Formula & Method & Remark & Unrelaxed work of separation [J/m²] \\
\hline
crystalline IrSi on amorphous HfSiO4 & ML-r2SCAN meta-GGA & a learned potential made the glass & 1.16 \\
Al$_2$O$_3$ with a crystalline ScWN$_2$ metal gate, with 7 interfacial O atoms per nm² & ML-r2SCAN meta-GGA & a learned potential made the glass & 3.73 \\
HfO$_2$ with a crystalline NbC metal gate, with 2 interfacial O atoms per nm² & ML-r2SCAN meta-GGA & a learned potential made the glass & 3.19 \\
HfO$_2$ with a crystalline IrNb metal gate, with 4.5 interfacial O atoms per nm² & ML-r2SCAN meta-GGA & a learned potential made the glass & 3.90 \\
ZrO$_2$ with a Tc$_3$Cr metal gate & ML-r2SCAN meta-GGA & a learned potential made the glass & 2.82 \\
HfSiO$_4$ with an Al$_3$Ba metal gate & ML-r2SCAN meta-GGA & a learned potential made the glass & 1.53 \\
HfO$_2$ with a Lu$_3$Pt metal gate & ML-r2SCAN meta-GGA & a learned potential made the glass & 3.78 \\
Al$_2$O$_3$ with a Sr$_3$Ru metal gate & ML-r2SCAN meta-GGA & a learned potential made the glass & 2.28 \\
Al$_2$O$_3$ with a Nb$_3$Pt metal gate, with 7 interfacial O atoms per nm² & ML-r2SCAN meta-GGA & a learned potential made the glass & 2.29 \\
HfO$_2$ with a crystalline NbReN$_2$ metal gate, with 4.5 interfacial O atoms per nm² & ML-r2SCAN meta-GGA & a learned potential made the glass & 4.32 \\
crystalline Re on amorphous SiO2 & ML-r2SCAN meta-GGA & a learned potential made the glass & 1.09 \\
Al$_2$O$_3$ with a crystalline TiTaC$_2$ metal gate & ML-r2SCAN meta-GGA & a learned potential made the glass & 1.21 \\